Approximate values from a learned model.

[ML-r²SCAN] DyRh6As4 (C2/m), (001) surface: E_surf = 1.4 J m⁻²
[ML-r²SCAN] Ti4NbGe3 (I4/mcm), neutral Ge vacancy, Ge-rich: E_form = 3.3 eV
[ML-r²SCAN] intermetallic ScZrAl4 (F-43m, cubic): bare plasma frequency ωpl = 3.0 eV
[ML-r2SCAN+rVV10] BaS(100) on TiTc(100) (remark: this method failed a lab check): interfacial work of separation = 1.7 J m⁻²
[ML-r2SCAN with HSE06 band edges] Ag2ScInO4 (silver scandium indium oxide) (P-3m1, trigonal), substitutional magnesium on the scandium site (MgSc) (remark: further charges may be stable): E(0/-) - E_VBM = 0.3 eV
[ML-r²SCAN] Ba2ScAl3P2O13 (P213, cubic): conduction-band effective mass = 1.4 m_e
[ML-r2SCAN+U] Cs4PRuO6 (C2, monoclinic): E_f = -1.9 eV per atom
[ML-r2SCAN+rVV10] GaNi6Te10PtBr4 (P2/m, monoclinic): bulk modulus B = 37 GPa
[ML-r²SCAN] Pd2As on Si(001): interface energy = -0.1 J m⁻²
[ML-r²SCAN] Y2RhC2 (P-3m1): modulus of rigidity (G) = 45 GPa
[ML-r²SCAN] FeRhRu6 (P-6m2): E_f = 0.1 eV per atom
[ML-r²SCAN] (210) Sr6MgGe3Pd6 surface (F-43m, cubic): workfunction = 2.7 eV
[ML-r²SCAN] La15Mg3InGa6Te7 (P1): E_f = -1.1 eV per atom
[ML-r²SCAN] Na3VO4 (P213): estimated bandgap = 4.5 eV
[ML-r²SCAN] Ra2CdTe3 (radium cadmium telluride) (Pnma, orthorhombic): E_f = -1.5 eV per atom
[ML-r²SCAN] (001) intermetallic LaGa2 surface (Cmcm, orthorhombic): E_surf = 1.0 J m⁻²